triclinic Er3 S6 Sc1 Se3 Y2 (P1̄, no. 2)
functional: ML-DFT (r2SCAN)
high-frequency dielectric constant ε∞ (r2SCAN): 6.09

monoclinic Al2 O6 Te1 (P2₁/c, no. 14)
functional: ML-DFT (r2SCAN)
clamped-ion dielectric permittivity ε(∞): 3.39

trigonal Ba1 O6 Se1 Sn1 (P312, no. 149)
functional: ML-hybrid DFT (HSE06)
clamped-ion dielectric permittivity ε(∞): 3.20

monoclinic Li2 Mo1 O3 (C2/m, no. 12)
functional: ML-DFT (r2SCAN)
high-frequency dielectric constant ε∞ (r2SCAN): 5.82

C14H8ClCuN5O4 (Cc)
functional: ML-DFT (r2SCAN)
clamped-ion dielectric permittivity ε(∞): 3.20

monoclinic In1 K1 S4 Sc2 (P2/m, no. 10)
functional: ML-hybrid DFT (HSE06)
clamped-ion dielectric permittivity ε(∞): 6.59

tetragonal Ba2 F2 Mn2 O1 Se2 (I4/mmm, no. 139)
functional: ML-hybrid DFT (HSE06)
clamped-ion dielectric permittivity ε(∞): 4.62

triclinic Ba1 K1 O9 Sb1 Te2 (P1̄, no. 2)
functional: ML-DFT (r2SCAN)
high-frequency dielectric constant ε∞ (r2SCAN): 3.55

triclinic F10 N1 Rb3 Si1 (P1, no. 1)
functional: ML-DFT (r2SCAN)
clamped-ion dielectric permittivity ε(∞): 1.89

orthorhombic As1 S3 Sb1 (Pnma, no. 62)
functional: ML-r2SCAN and r2SCAN+rVV10
clamped-ion dielectric permittivity ε(∞): 11.2

KTbS2 (R-3m)
functional: ML-hybrid DFT (HSE06)
clamped-ion dielectric permittivity ε(∞): 4.40

trigonal Mn1 O6 Rb2 Te1 (P3̄m1, no. 164)
functional: ML-r2SCAN+U and HSE06
clamped-ion dielectric permittivity ε(∞): 3.33

monoclinic Nb1 O4 Sc1 (P2/c, no. 13)
functional: ML-DFT (r2SCAN)
high-frequency dielectric constant ε∞ (r2SCAN): 4.94

tetragonal Cu1 I2 Na1 (I4̄2d, no. 122)
functional: ML-DFT (r2SCAN)
high-frequency dielectric constant ε∞ (r2SCAN): 3.91

NaBaLuF6 (I-4m2)
functional: ML-DFT (r2SCAN)
high-frequency dielectric constant ε∞ (r2SCAN): 2.18

orthorhombic Cd1 Cs1 O4 P1 (Pna2₁, no. 33)
functional: ML-hybrid DFT (HSE06)
clamped-ion dielectric permittivity ε(∞): 2.58

tetragonal Al2 As4 Cd1 Si1 (I4̄, no. 82)
functional: ML-DFT (r2SCAN)
high-frequency dielectric constant ε∞ (r2SCAN): 9.7

tetragonal Ag1 In1 Se4 Zn2 (I4̄2m, no. 121)
functional: ML-DFT (r2SCAN)
clamped-ion dielectric permittivity ε(∞): 7.26

Ag2InAlO4 (Amm2)
functional: ML-hybrid DFT (HSE06)
clamped-ion dielectric permittivity ε(∞): 4.41

BaSr7Cd8Sn8Te32 (Pc)
functional: ML-hybrid DFT (HSE06)
clamped-ion dielectric permittivity ε(∞): 7.58

Li12Fe3PtI16O48 (Pm)
functional: ML-HSE06, on the structure from r2SCAN
HSE06 electronic dielectric constant: 3.67

cubic Ca1 H6 Ru1 Sr1 (F4̄3m, no. 216)
functional: ML-hybrid DFT (HSE06)
clamped-ion dielectric permittivity ε(∞): 4.04

triclinic Ag1 Cr1 O6 Se1 (P1̄, no. 2)
functional: ML-hybrid DFT (HSE06)
clamped-ion dielectric permittivity ε(∞): 6.88

YIn3O6 (C2/c)
functional: ML-DFT (r2SCAN)
high-frequency dielectric constant ε∞ (r2SCAN): 4.21

cubic Ca1 O3 Si1 (Pm3̄m, no. 221)
functional: ML-DFT (r2SCAN)
clamped-ion dielectric permittivity ε(∞): 3.54

monoclinic Cd4 Ni1 O22 S1 Sr2 Ti6 (Cm, no. 8)
functional: ML-HSE06, on the structure from r2SCAN+U
clamped-ion dielectric permittivity ε(∞): 4.43

monoclinic Be1 Ge1 Li2 O4 (Pc, no. 7)
functional: ML-hybrid DFT (HSE06)
clamped-ion dielectric permittivity ε(∞): 2.84

monoclinic Ag1 Al2 K1 Se2 (Cm, no. 8)
functional: ML-hybrid DFT (HSE06)
clamped-ion dielectric permittivity ε(∞): 6.83

rhombohedral O6 Ti1 V2 Zr1 (R3, no. 146)
functional: ML-r2SCAN+U and HSE06
clamped-ion dielectric permittivity ε(∞): 6.59

tetragonal Mg1 O6 Pt1 Te1 (P4₂nm, no. 102)
functional: ML-r2SCANh
clamped-ion dielectric permittivity ε(∞): 4.93

LiCaAsO4 (P31c)
functional: ML-DFT (r2SCAN)
high-frequency dielectric constant ε∞ (r2SCAN): 2.83

Er2Si4CN6 (P21/c)
functional: ML-DFT (r2SCAN)
high-frequency dielectric constant ε∞ (r2SCAN): 5.23